Within ML-hybrid DFT (HSE06), CrTiN2 [C2/m, monoclinic] is found to have an estimated energy gap of 0.00 eV.

Tl4GaBr3Cl4(0001) surface [P6_3, hexagonal] was studied in ML-r2SCAN+rVV10, where its surface energy equals 0.20 J m⁻².

Ni3In in contact with a-SiO2 was studied in ML-DFT (r2SCAN) (remark: a learned potential made the glass; this method failed a lab check), where its effective workfunction Φ_eff equals 4.18 eV.

the FePt/InGaP2(110) contact was studied in ML-r2SCAN with HSE06 band edges (remark: this method failed a lab check), where its n-type Schottky barrier equals 0.84 eV.

Within ML-DFT (r2SCAN), Fe4NiGa2 [R-3m, rhombohedral] is found to have an estimated energy gap of 0.00 eV.

Sr3Nd2TiO8 [P-3m1] was studied in ML-DFT (r2SCAN) (remark: 4f levels left out), where its estimated energy gap equals 3.07 eV.

Within ML-r2SCAN+D3, amorphous Ge7S7Se73Si13 (remark: a learned potential made the glass) is found to have a formation energy E_f of -0.17 eV atom⁻¹.

Ti6Pd5Al(100) surface [Immm, orthorhombic] was studied in ML-DFT (r2SCAN), where its meta-GGA (r2SCAN) adsorption energy for *H equals -0.98 eV.

Fe3B(100) surface [Pm-3n, cubic] was studied in ML-RPBE, where its energy of sulfur adsorption with the revised Perdew–Burke–Ernzerhof (RPBE) functional equals -2.10 eV.

HfInGa2 [P2/m, monoclinic] was studied in ML-DFT (r2SCAN), where its free-carrier plasma frequency equals 5.21 eV.

Within ML-hybrid DFT (HSE06), CdAl2SnAs4(100) surface [I-4, tetragonal] (from the bulk band edges) is found to have an ionization potential (IP) of 5.47 eV.

Mg(10-11)/Ca2Sn(001) was studied in ML-r2SCAN+rVV10 with HSE06 band edges (remark: this method failed a lab check), where its n-type Schottky barrier equals 0.33 eV.